Neural-network predictions:

When NbAl2Ru (space group P4/mmm) is calculated with ML-r2SCAN meta-GGA, the logarithmic derivative of the magnetic moment with respect to volume is 4.63.
When HfCr6Ga6 (space group Immm) is calculated with ML-r2SCAN meta-GGA, the logarithmic derivative of the magnetic moment with respect to volume is 1.49.
When FrZnRuF6 (space group P-31c) is calculated with ML-r2SCAN meta-GGA, the logarithmic derivative of the magnetic moment with respect to volume is 0.02.
We ran ML-r2SCAN meta-GGA on Ti12Co6Ni (space group Im-3) and found that its logarithmic derivative of the magnetic moment with respect to volume is 5.22.
When YCu5Au7 (space group Imm2) is calculated with ML-r2SCAN meta-GGA, the logarithmic derivative of the magnetic moment with respect to volume is 0.90.
When Gd2V2O7 (space group Fd-3m) is calculated with ML-r2SCAN+U, the logarithmic derivative of the magnetic moment with respect to volume is 0.17.
When La2Mo2O7 (space group I4_1/a) is calculated with ML-r2SCAN+U, the logarithmic derivative of the magnetic moment with respect to volume is 0.19.
We ran ML-r2SCAN meta-GGA on EuGe2 (space group P6/mmm) and found that its logarithmic derivative of the magnetic moment with respect to volume is 0.00.
When La3CoRu (space group P2_1/m) is calculated with ML-r2SCAN meta-GGA, the logarithmic derivative of the magnetic moment with respect to volume is 1.79.
We ran ML-r2SCAN meta-GGA on MnTl9Cu2 (space group P4/mmm) and found that its logarithmic derivative of the magnetic moment with respect to volume is 0.31.
When Nb8Lu3IrO16 (space group I-4) is calculated with ML-r2SCAN meta-GGA, the logarithmic derivative of the magnetic moment with respect to volume is 1.12.
When Hf2V2Sb (space group I4/mmm) is calculated with ML-r2SCAN meta-GGA, the logarithmic derivative of the magnetic moment with respect to volume is 4.27.
We ran ML-r2SCAN meta-GGA on CuZnRhO4 (space group Imma) and found that its logarithmic derivative of the magnetic moment with respect to volume is 0.43.
We ran ML-r2SCAN meta-GGA on SrMnNiAs2 (space group P-3m1) and found that its logarithmic derivative of the magnetic moment with respect to volume is 0.45.
We ran ML-r2SCAN+U on FeGdF5 (space group P2_1/c) and found that its logarithmic derivative of the magnetic moment with respect to volume is 0.00.
We ran ML-r2SCAN+U on CdLaCuFeO6 (space group P1) and found that its logarithmic derivative of the magnetic moment with respect to volume is 0.29.